ML-r²SCAN+rVV10 gives Cmc21 SrBi2Ta2O9(110) on Fm-3m Xe(100) (remark: this method failed a lab check) a work of separation of 0.19 J/m². ML-r²SCAN+rVV10 gives P42/mnm GeO2(110) on P-6m2 WC(10-10) (remark: this method failed a lab check) a work of separation of 1.03 J/m². ML-r²SCAN+rVV10 predicts that P-62m CaAgP(10-10) on C2/m Ga2O3(100) (remark: this method failed a lab check) has a work of separation of 1.04 J/m². ML-r²SCAN+rVV10 predicts that Sn(110) on BeSiN2(010) (remark: this method failed a lab check) has a work of separation of 1.12 J/m². ML-r²SCAN+rVV10 predicts that MgB7(011) on BaCO3(100) (remark: this method failed a lab check) has a work of separation of 1.05 J/m². ML-r²SCAN+rVV10 predicts that ScPd3(111) on GaAs(111)B (remark: this method failed a lab check) has a work of separation of 2.41 J/m². ML-r²SCAN+rVV10 gives Cmcm ZrSi2(021) on Fm-3m Pd(111) (remark: this method failed a lab check) a work of separation of 4.26 J/m². ML-r²SCAN+rVV10 predicts that CaF2(111) on BaGeF6(01-12) (remark: this method failed a lab check) has a work of separation of 0.58 J/m². ML-r²SCAN+rVV10 predicts that P63/mmc BN(0001) on Pnma YAlO3(001) (remark: this method failed a lab check) has a work of separation of 0.44 J/m². ML-r²SCAN+rVV10 predicts that KAs(001) on Ta5B6(010) (remark: this method failed a lab check) has a work of separation of 1.02 J/m². ML-r²SCAN+rVV10 predicts that Ba3MgNb2O9(0001) on Bi2Te3(0001) (remark: this method failed a lab check) has a work of separation of 0.37 J/m². ML-r²SCAN+rVV10 predicts that CsCl(110) on hexagonal CdSe(10-10) (remark: this method failed a lab check) has a work of separation of 0.33 J/m². ML-r²SCAN+rVV10 predicts that Fm-3m SrTe(100) on Pmc21 ScAlN2(100) [wurtzite (11-20)] (remark: this method failed a lab check) has a work of separation of 0.79 J/m². ML-r²SCAN+rVV10 predicts that PtSi(100) on CsPbF3(100) (remark: this method failed a lab check) has a work of separation of 0.92 J/m². ML-r²SCAN+rVV10 predicts that NbAs(001) on Cu6Sn5(100) (remark: this method failed a lab check) has a work of separation of 3.20 J/m². ML-r²SCAN+rVV10 gives VN(100) on Zr2Si(001) (remark: this method failed a lab check) a work of separation of 3.43 J/m².